Formula; Space group; System; Theory; Remark; Result
Co2TiZr; Fm-3m; (221) surface; ML-r²SCAN; -; WF 3.54 eV
rhombohedral Sb(0001)/cubic InTe(100); -; -; ML-r2SCAN+rVV10; this method failed a lab check; work per unit area to separate the interface into two free surfaces 0.41 J m-2
NiSb/BP(001) Schottky junction; -; -; ML-r²SCAN; -; γ_int 1.12 J m-2
Sr4HfW2O12; R-3; -; ML-r²SCAN; -; static dielectric constant 36.7
SrCu2O4(211) slab; I41/a; -; ML-r2SCAN+U; -; ionization potential 5.17 eV
amorphous Si0.76Mg0.14Y0.1O1.294N0.344; -; -; an ML model of a learned potential; -; mass density 2.83 g/cm³
PdSi/c-BN(110) Schottky junction; -; -; ML-r²SCAN; -; γ_int 3.60 J m-2
EuSi2 on InP(001); -; -; ML-r²SCAN; -; γ_int -0.26 J m-2
Mn2LuFeSnO3(101) slab; P4/nmm; -; ML-r²SCAN; -; WF 3.68 eV
BaF2(210) slab; Fm-3m; -; ML-r2SCAN+rVV10; -; ionization potential 7.29 eV
largely disordered Hf3Pt on amorphous HfSiO4; -; -; ML-r²SCAN; "a learned potential made the glass; this method failed a lab check"; Φ_m,eff 3.89 eV
PbZrO3/Rb0.5Ag0.5NbO3 on KNbO3(001); -; -; an ML model of a dielectric-dependent hybrid + SOC; this method failed a lab check; conduction band discontinuity ΔE_c (positive if higher in Rb0.5Ag0.5NbO3) -0.92 eV